Machine-learning estimates, not calculations

We ran ML-estimated hybrid DFT (HSE06) on a vacancy on the O sublattice neighboring N at an interstitial site (V_{O}–N_{i}) in m-ZrO2 (remark: shallow levels aren't counted) and found that its (3+/+) level relative to the valence band maximum is 1.78 eV.
We ran ML-predicted hybrid DFT (HSE06) on a Bi-for-C substitution neighboring a Ga-for-Si substitution (BiC–GaSi) in 4H-SiC (remark: shallow levels aren't counted) and found that its (0/2-) level relative to the valence band maximum is 3.1 eV.
We ran ML-DFT (r2SCAN) on Co diffusing interstitially in bixbyite Y2O3 (1- charge state) and found that its migration barrier is 1.13 eV.
When Te migration by the interstitial mechanism in HfO2 (P21/c) (monoclinic, charge 0) is calculated with ML-predicted DFT (r2SCAN), the migration barrier is 1.95 eV.
When In on Ga's site next to W on Ga's site in zinc-blende GaP (F-43m) is calculated with ML-hybrid DFT (HSE06), the association energy (neutral defects, positive means attraction) is 0.07 eV.
When F on N's site next to a vacancy of N in wurtzite GaN (P63mc) is calculated with ML-hybrid DFT (HSE06), the association energy (F_{N}⁰ + V_{N}⁰ ⇌ (F_{N}–V_{N})⁰, positive means attraction) is 0.84 eV.
When a Cl-for-N substitution neighboring an I-for-O substitution (ClN–IO) in sinoite (Si2N2O) is calculated with ML-predicted hybrid DFT (HSE06), the association energy (Cl_{N}²⁺ + I_{O}⁺ ⇌ (Cl_{N}–I_{O})³⁺, positive means attraction) is -0.95 eV.
When a Cd-for-Zn substitution neighboring Cr at an interstitial site (Cd_{Zn}–Cr_{i}) in cubic ZnTe is calculated with ML-hybrid DFT (HSE06), the association energy (neutral defects, positive means attraction) is 0.15 eV.
We ran ML-estimated hybrid DFT (HSE06) on substitutional N neighboring K at an interstitial site (N_{C}–K_{i}) in diamond (C) and found that its association energy (Fermi energy at the conduction band edge, positive means attraction) is 2.66 eV.
We ran ML-predicted hybrid DFT (HSE06) on Cl on F's site next to Ga on F's site in CaF2 (Fm-3m) (remark: shallow levels aren't counted) and found that its (4+/2+) level relative to the valence band maximum is 3.41 eV.
We ran ML-estimated hybrid DFT (HSE06) on K at an interstitial site neighboring Na at an interstitial site (K_{i}–Na_{i}) in rutile TiO2 (P42/mnm, #136) and found that its association energy (neutral defects, positive means attraction) is 0 eV.
When Sr on Ge's site next to Ti on Ge's site in rutile GeO2 (P42/mnm) is calculated with ML-predicted hybrid DFT (HSE06) (remark: shallow levels aren't counted), the (0/-) level relative to the valence band maximum is 1.19 eV.
When a Fe-for-Si substitution neighboring a N-for-O substitution (FeSi–NO) in α-quartz SiO2 (P3221, #154) is calculated with surrogate hybrid DFT (HSE06), the association energy (neutral defects, positive means attraction) is 1.44 eV.
We ran surrogate hybrid DFT (HSE06) on a Mg-for-Al substitution neighboring a Na-for-Al substitution (MgAl–NaAl) in w-AlN (remark: shallow levels aren't counted) and found that its (0/-) level relative to the valence band maximum is 1 eV.
We ran ML-hybrid DFT (HSE06) on Ge on Zn's site next to Mg on Ga's site in InGaZnO4 (P2/m) (an ordered alloy) and found that its association energy (neutral defects, positive means attraction) is 3.33 eV.
We ran ML-predicted DFT (r2SCAN) on N migration by the interstitial mechanism in MgO (Fm-3m) (rock-salt, charge -3) and found that its migration barrier is 1.82 eV.